A fitted model's guesses for materials that may not exist (not simulated directly).

ML-HSE06 gives LiTlTeSe3 [Cmcm] a predicted VBM–CBM gap of 0.38 eV.
ML-HSE06 predicts that RbAuF4 [I4/mcm] has a predicted VBM–CBM gap of 4.70 eV.
ML-HSE06 predicts that Ca4Sb2Se [I4/mmm] has a predicted VBM–CBM gap of 1.32 eV.
ML-HSE06 predicts that BaZn2Se3 [Pmn2_1] has a predicted VBM–CBM gap of 2.37 eV.
ML-HSE06 gives ZnAu2O2 [I4/mmm] a predicted VBM–CBM gap of 0.30 eV.
ML-HSE06 predicts that Cs2InReN4 [I-4] has a predicted VBM–CBM gap of 2.76 eV.
ML-HSE06 predicts that Li3IrO3 [P42/mnm] has a predicted VBM–CBM gap of 1.99 eV.
ML-HSE06 gives Zr2TeH4Se [R3m] a predicted VBM–CBM gap of 0.81 eV.
ML-HSE06 predicts that Nb5Fe4P2PbSe14 [P4/nmm] has a predicted VBM–CBM gap of 0.00 eV.
ML-HSE06 gives C15H14YN2O4 [P-1] a predicted VBM–CBM gap of 3.90 eV.
ML-DD-r²SCANH with spin-orbit coupling gives SrAgScS3 [C2/c] a predicted VBM–CBM gap of 2.12 eV.
ML-HSE06 gives Ca2MgMoO6 [P2] a predicted VBM–CBM gap of 3.90 eV.
ML-DD-RSH-CAM with spin-orbit coupling gives As7PdS14O2 [P4/nbm] a predicted VBM–CBM gap of 1.85 eV.
ML-DD-r²SCANH with spin-orbit coupling predicts that Sn(OH)Br [P3_1] has a predicted VBM–CBM gap of 3.90 eV.
ML-HSE06 gives Ge5As6O25 [R3] a predicted VBM–CBM gap of 4.62 eV.
ML-HSE06 predicts that byströmite (MgSb2O6) has a predicted VBM–CBM gap of 3.25 eV.
ML-GW (G0W0@HSE06) predicts that SrZn2Ni3O6 [P-1] has a predicted VBM–CBM gap of 3.30 eV.
ML-HSE06 gives Li2CrF6 [P4_2/mnm] a predicted VBM–CBM gap of 2.96 eV.
ML-HSE06 gives PbIn2PaCl8 [P2/m] a predicted VBM–CBM gap of 2.77 eV.
ML-HSE06 gives CH3CsN2O [P212121] a predicted VBM–CBM gap of 5.88 eV.
ML-HSE06 gives LiU6Ta6N14 [Cmm2] a predicted VBM–CBM gap of 0.00 eV.
ML-GW (G0W0@r²SCAN) gives Cs12GaGe4NbSe18 [Cm] a predicted VBM–CBM gap of 3.11 eV.
ML-HSE06 predicts that Li2USiWO9 [P-4m2] has a predicted VBM–CBM gap of 3.91 eV.
ML-HSE06 predicts that Tb6CuAg5Bi5 [P2_1/c] (remark: 4f levels left out) has a predicted VBM–CBM gap of 0.00 eV.
ML-HSE06 predicts that KV2Te [Cm] has a predicted VBM–CBM gap of 0.00 eV.
ML-HSE06 predicts that VPd2F9 [P321] has a predicted VBM–CBM gap of 2.49 eV.
ML-HSE06 predicts that K2TiO2Se [Cmcm] has a predicted VBM–CBM gap of 3.24 eV.
ML-HSE06 predicts that Al2TeS2 [I4_1md] has a predicted VBM–CBM gap of 3.58 eV.
an ML model of an optimally tuned hybrid with spin-orbit coupling predicts that Al4Zn3HgSe6S4 [P-1] has a predicted VBM–CBM gap of 3.32 eV.
ML-HSE06 gives Na4In2H5Cl5 [C2/c] a predicted VBM–CBM gap of 4.58 eV.
ML-HSE06 predicts that Ca2SiS4 [Pnma] has a predicted VBM–CBM gap of 4.24 eV.
an ML model of an optimally tuned hybrid gives CsRbCa2P2 [P-1] a predicted VBM–CBM gap of 2.62 eV.